{"compound": "interface of In₀.₈₇₅Ga₀.₁₂₅P₀.₆₈₇₅Sb₀.₃₁₂₅ with MgSeTe (Te fraction 0.0625) on GaSb(001)", "method": "ML-HSE06 with spin–orbit coupling", "remark": "this method failed a lab check", "conduction band step from the first layer to the second layer [eV]": 0.9}
{"compound": "interface of InGaP (In fraction 0.375) with In₀.₁₂₅Al₀.₈₇₅As₀.₉₃₇₅Sb₀.₀₆₂₅ on Ge(110)", "method": "ML-HSE06 with spin–orbit coupling", "remark": "this method failed a lab check", "conduction band step from the first layer to the second layer [eV]": -0.1}
{"compound": "monolayer MoSe2 on In(001)", "method": "ML-r²SCAN+rVV10", "rigid work of separation [J m⁻²]": 0.4}
{"compound": "amorphous (B₂O₃)₀.₆₃(Ta₂O₅)₀.₃₇", "method": "ML-r²SCAN+rVV10", "remark": "a learned potential made the glass", "formation energy per atom (E_form) [eV/atom]": -2.7}
{"compound": "monoclinic RuScSr₂O₆", "space_group": "C2/m, #12", "method": "ML-HSE06 hybrid DFT", "estimated band gap [eV]": 2.1}
{"compound": "tetragonal In₃ZnSr", "space_group": "I4mm, #107", "method": "ML-r2SCAN meta-GGA", "plasma frequency [eV]": 4.9}
{"compound": "orthorhombic NiNbRb₂S₄", "space_group": "Fddd, #70", "method": "ML-r²SCAN+rVV10", "remark": "without LO-TO splitting", "highest Γ-point phonon frequency [1/cm]": 455}
{"compound": "(111) monoclinic BiGa₄O₈ surface", "space_group": "C2/m, #12", "method": "ML-r2SCAN meta-GGA", "surface energy γ [J m⁻²]": 0.7}